According to ML-r2SCAN+rVV10, the (0001) surface plane of ScIn3Se6 [No. 156] has a specific surface energy of 0.12 J/m2.